# Output of a DFT surrogate for known or invented materials (not simulated directly)

compound & symmetry & method & k-linear spin-splitting coefficient of the valence band [eV Å] \\
\hline
C16H28N2NiO10Se4 & P-1 & ML-r²SCAN + SOC & 0.0000 \\